Surrogate-model predictions

hexagonal MoS2(0001) with a Zr3Te(110) overlayer; surrogate r2SCAN+rVV10 (remark: this method failed a lab check: work of separation); work of separation: 2.21 J/m²